Estimates, from a fitted model

For each compound: ML-estimated forbidden gap [eV]; ML-estimated static dielectric constant
Na3ZnBSe4 2.99, 8.6
BaCu2Sn0.1Ge0.9Se4 1.84, 12.0
TlIrS 0.71, 21.2
CuGa0.31In0.69Se2 1.16, 11.6
Co0.9Sr0.1Ta2O5.85N0.1 2.93, 34.4
HoZnAsO 1.88, 23.5
FeMgMo3O8 1.05, 14.0
MnPb2S4 1.05, 41.2
PbFP0.05I0.95 2.67, 29.0
Zn0.99Cd0.01Te 2.26, 10.0
LiTa3Bi3.4Sb0.6O12 3.45, 84
Nb0.4Ta1.6Tl3KSe12 1.27, 18.2
H2.8Y0.82Nb0.18Cl6 3.35, 5.6
Cr1.88ZrS0.12O8 2.20, 11.6
CaNbO2P 1.14, 30.7
Sr3ScCa0.4Ni0.6O6 2.36, 15.4
Cs2Sr3Ta4Tl2O17 3.29, 47.3
Cd0.99Ag0.01S 2.44, 8.7
Ho3BSO9 6.51, 11.1
Sr0.495Ca0.005NbO3 3.48, 33.7
orthorhombic CeHMgSi (Pnma) 0.56, 22.3
NO5Sb2Sc 3.22, 12.9
Sr0.92Ba0.08O 5.37, 15.8
Cd0.99Ba0.01Te 1.54, 10.4
Na1.4K0.6ZnGe2S6 3.00, 8.3
Y3BiO6 3.29, 18.3
Ga1.42Cu0.58S2.01 2.38, 9.6
Na2Bi8Te13 0.21, 92
NaSm6FeSe4O7 1.60, 17.8
K2Ir0.6Pt0.4Cl6 1.60, 5.9
PO2 6.58, 5.7
V4CoH16N2O16 2.39, 6.9